crystal; space group; method; estimated band-gap energy [eV]
K14Cu12O13; Pm-3m, no. 221; ML-r2SCAN+U; 1.94